According to ML-r2SCAN with hybrid band edges, a-Ti0.8Sr0.2O1.8 on a gallium nitride substrate (remark: a learned potential made the glass; this method failed a lab check) has an electron barrier of 0.96 eV.
At the ML-r2SCAN+rVV10 level, tetragonal Zr2SO7 (P4/mbm) shows a formation energy of -2.65 eV per atom.
At the ML-DFT-r2SCAN level, silicon barium oxynitride glass (Si0.84Ba0.16O0.486N0.903) (remark: a learned potential made the glass) shows a static dielectric constant of 9.0.
At the ML-r2SCAN+rVV10 level, triclinic N14H24AgP (P-1) shows a hole mass of 7.6 m_e.